ML estimates for possibly hypothetical materials (not calculations):

[ML-DFT-r2SCAN] PbZnSn(PS4)2 [P-1]: me* = 1.07 m₀
[ML-r2SCAN with HSE06's shift] glassy Si0.73B0.21Zr0.06O1.9 (remark: a learned potential made the glass; this method failed a lab check): predicted Tauc-plot optical bandgap = 6.48 eV
[ML-DFT-r2SCAN] Li2Cu6MoO7 [R-3], at 300 K: κL (isotopically pure) = 2.26 W m-1 K-1
[ML-r2SCAN+rVV10] 2L-SrBr2(H2O)2 (remark: this method failed a lab check): interfacial work of separation = 0.472 J m-2